Estimated by a model fitted to DFT

Compound  Theory  Separation work [J/m²]
Y$_2$BiO$_2$(101)/TiSe$_2$(0001)  estimated r2SCAN+rVV10  0.99